Machine-learning estimates, not calculations

At the ML-estimated HSE level, Sn on Ge's site next to Te on Ge's site in diamond-cubic Ge in Fd-3m shows a pairing energy for Sn_{Ge}× + Te_{Ge}•• ⇌ (Sn_{Ge}–Te_{Ge})•• (energy cost of separating the pair) of 0.06 eV. At the ML-estimated HSE level, a vacancy–Cr defect pair (Vac_{La}–Crᵢ) in hexagonal La₂O₃ shows a pairing energy for Vac_{La}′ + Crᵢ•••• ⇌ (Vac_{La}–Crᵢ)••• (energy cost of separating the pair) of 3.45 eV. At the ML-HSE level, an I–Ta defect pair (I_{O}–Ta_{Zn}) in GaInO₄Zn in P2/m (atomically ordered alloy) shows a pairing energy for I_{O}• + Ta_{Zn}••• ⇌ (I_{O}–Ta_{Zn})•••• (energy cost of separating the pair) of -1.04 eV. According to estimated HSE, N on C's site next to interstitial Cr in C in Fd-3m has a pairing energy for N_{C}× + Crᵢ× ⇌ (N_{C}–Crᵢ)× (energy cost of separating the pair) of 3.58 eV. According to ML-predicted HSE, a Zn–O defect pair (Zn_{Ga}–Oᵢ) in β-Ga₂O₃ in C2/m has a pairing energy for E_F = E_v + E_g/2 (energy cost of separating the pair) of 0.18 eV. At the ML-HSE level, La on Zn's site next to Sn on Zn's site in wurtzite ZnO in P63mc shows a pairing energy for La_{Zn}• + Sn_{Zn}• + e⁻ ⇌ (La_{Zn}–Sn_{Zn})• (energy cost of separating the pair) of 0 eV. At the surrogate HSE level, In on B's site next to interstitial F in BN in F-43m shows a pairing energy for In_{B}× + Fᵢ• ⇌ (In_{B}–Fᵢ)• (energy cost of separating the pair) of 0.76 eV. According to ML-predicted HSE, a Be–H defect pair (Be_{Zn}–Hᵢ) in zinc-blende SZn in F4̄3m has a pairing energy for Be_{Zn}× + Hᵢ′ ⇌ (Be_{Zn}–Hᵢ)′ (energy cost of separating the pair) of 0.37 eV. At the estimated HSE level, an As–vacancy defect pair (As_{S}–Vac_{W}) in 2H-S₂W in P6₃/mmc shows a pairing energy for As_{S}× + Vac_{W}× ⇌ (As_{S}–Vac_{W})× (energy cost of separating the pair) of 1.45 eV. At the ML-HSE level, a Fe–O defect pair (Feᵢ–Oᵢ) in beta-CSi shows a pairing energy for Feᵢ• + Oᵢ× ⇌ (Feᵢ–Oᵢ)• (energy cost of separating the pair) of 0.83 eV. According to ML-predicted HSE, a Na–vacancy defect pair (Na_{In}–Vac_{In}) in cubic In₂O₃ has a pairing energy for Fermi level at the host's own trapped hole's level (energy cost of separating the pair) of 1.36 eV. According to ML-estimated HSE, a N–Zr defect pair (N_{As}–Zr_{Ga}) in zinc-blende AsGa has a pairing energy for n-type limit, E_F = E_c (energy cost of separating the pair) of 0.57 eV. According to ML-estimated HSE, F on O's site next to interstitial C in monoclinic HfO2 in P21/c has a pairing energy for F_{O}• + Cᵢ′′′ ⇌ (F_{O}–Cᵢ)′′ (energy cost of separating the pair) of 1.55 eV. According to estimated HSE, a K–Ni defect pair (K_{Mo}–Niᵢ) in 2H-MoS₂ in P6₃/mmc has a pairing energy for K_{Mo}× + Niᵢ• ⇌ (K_{Mo}–Niᵢ)• (energy cost of separating the pair) of 0.75 eV. At the ML-predicted HSE level, Na on Sn's site next to Sc on Sn's site in α-SnO in P4/nmm shows a pairing energy for Na_{Sn}′ + Sc_{Sn}′ ⇌ (Na_{Sn}–Sc_{Sn})′′ (energy cost of separating the pair) of -0.21 eV. According to ML-predicted HSE, a Sr–Li defect pair (Sr_{Be}–Liᵢ) in alpha-BeO has a pairing energy for E_F = E_v + E_g/2 (energy cost of separating the pair) of 0.33 eV.